# Properties predicted by machine learning for possibly hypothetical materials

Q: What does ML-r2SCAN give for the a-Al2O3/Ga3Mg interface, with 7 interfacial O atoms per nm² (remark: a learned potential made the glass)?
A: The rigid work of separation is 3.1 J m-2.

Q: What does ML-r2SCAN give for the a-ZrO2/crystalline Mo3AlN4 interface, with 4.5 interfacial O atoms per nm² (remark: a learned potential made the glass)?
A: The rigid work of separation is 4.5 J m-2.

Task: estimate the ML-r2SCAN result for the a-HfO2/crystalline TaTiN2 interface, with 7 interfacial O atoms per nm² (remark: a learned potential made the glass).
Answer: rigid work of separation 4.7 J m-2

Task: estimate the ML-r2SCAN result for the a-ZrO2/MoIr interface (remark: a learned potential made the glass).
Answer: rigid work of separation 3.0 J m-2

Q: What does ML-r2SCAN give for the a-HfSiO4/largely disordered CaZr interface, with 4.5 interfacial O atoms per nm² (remark: a learned potential made the glass)?
A: The rigid work of separation is 2.8 J m-2.

Task: estimate the ML-r2SCAN result for the a-Al2O3/CoN interface (remark: a learned potential made the glass).
Answer: rigid work of separation 1.3 J m-2

Q: What does ML-r2SCAN give for the a-ZrO2/crystalline ZrC interface (remark: a learned potential made the glass)?
A: The rigid work of separation is 2.1 J m-2.

Task: estimate the ML-r2SCAN result for the a-HfO2/crystalline MoNiC2 interface, with 4.5 interfacial O atoms per nm² (remark: a learned potential made the glass).
Answer: rigid work of separation 2.9 J m-2

Q: What does ML-r2SCAN give for MnZr on amorphous HfSiO4 (remark: a learned potential made the glass)?
A: The rigid work of separation is 2.4 J m-2.

Q: What does ML-r2SCAN give for the a-Al2O3/Cr3Ir interface, with 4.5 interfacial O atoms per nm² (remark: a learned potential made the glass)?
A: The rigid work of separation is 2.1 J m-2.

Q: What does ML-r2SCAN give for the a-Al2O3/MnSb interface, with 7 interfacial O atoms per nm² (remark: a learned potential made the glass)?
A: The rigid work of separation is 1.8 J m-2.

Q: What does ML-r2SCAN give for the a-Al2O3/crystalline HfNb interface, with 2 interfacial O atoms per nm² (remark: a learned potential made the glass)?
A: The rigid work of separation is 3.1 J m-2.

Task: estimate the ML-r2SCAN result for the a-Al2O3/CaSr interface, with 4.5 interfacial O atoms per nm² (remark: a learned potential made the glass).
Answer: rigid work of separation 2.5 J m-2

Task: estimate the ML-r2SCAN result for Ni3Tc on amorphous Al2O3 (remark: a learned potential made the glass).
Answer: rigid work of separation 1.5 J m-2

Q: What does ML-r2SCAN give for the a-ZrO2/crystalline MoWC2 interface (remark: a learned potential made the glass)?
A: The rigid work of separation is 1.5 J m-2.

Q: What does ML-r2SCAN give for the a-HfO2/crystalline HfNbC2 interface, with 7 interfacial O atoms per nm² (remark: a learned potential made the glass)?
A: The rigid work of separation is 2.9 J m-2.

Q: What does ML-r2SCAN give for the a-Al2O3/crystalline TaW interface, with 7 interfacial O atoms per nm² (remark: a learned potential made the glass)?
A: The rigid work of separation is 1.7 J m-2.

Q: What does ML-r2SCAN give for the a-ZrO2/crystalline Ta3PtC4 interface (remark: a learned potential made the glass)?
A: The rigid work of separation is 2.0 J m-2.

Task: estimate the ML-r2SCAN result for the a-Al2O3/Ta3Lu interface (remark: a learned potential made the glass).
Answer: rigid work of separation 3.4 J m-2

Q: What does ML-r2SCAN give for AgNi on amorphous Al2O3 (remark: a learned potential made the glass)?
A: The rigid work of separation is 0.6 J m-2.

Task: estimate the ML-r2SCAN result for the a-SiO2/Tl3Ir interface (remark: a learned potential made the glass).
Answer: rigid work of separation 0.1 J m-2

Task: estimate the ML-r2SCAN result for the a-Al2O3/Hf3Tl interface (remark: a learned potential made the glass).
Answer: rigid work of separation 2.0 J m-2

Q: What does ML-r2SCAN give for the a-HfO2/AgSi interface, with 4.5 interfacial O atoms per nm² (remark: a learned potential made the glass)?
A: The rigid work of separation is 3.0 J m-2.

Task: estimate the ML-r2SCAN result for the a-HfO2/HfMo interface, with 7 interfacial O atoms per nm² (remark: a learned potential made the glass).
Answer: rigid work of separation 3.6 J m-2

Task: estimate the ML-r2SCAN result for MgSi on amorphous SiO2 (remark: a learned potential made the glass).
Answer: rigid work of separation 1.4 J m-2

Task: estimate the ML-r2SCAN result for Ru3Cr on amorphous HfO2 with 7 O/nm² between them (remark: a learned potential made the glass).
Answer: rigid work of separation 2.3 J m-2

Task: estimate the ML-r2SCAN result for AgHf on amorphous Al2O3 (remark: a learned potential made the glass).
Answer: rigid work of separation 1.5 J m-2

Task: estimate the ML-r2SCAN result for largely disordered BaMo on amorphous ZrO2 (remark: a learned potential made the glass).
Answer: rigid work of separation 3.1 J m-2

Task: estimate the ML-r2SCAN result for the a-SiO2/NiIr interface (remark: a learned potential made the glass).
Answer: rigid work of separation 0.7 J m-2

Q: What does ML-r2SCAN give for the a-SiO2/crystalline HfRhN2 interface (remark: a learned potential made the glass)?
A: The rigid work of separation is 1.0 J m-2.

Q: What does ML-r2SCAN give for the a-Al2O3/crystalline Ta3NbN4 interface (remark: a learned potential made the glass)?
A: The rigid work of separation is 1.0 J m-2.

Task: estimate the ML-r2SCAN result for crystalline Ru3Nb on amorphous Al2O3 (remark: a learned potential made the glass).
Answer: rigid work of separation 2.3 J m-2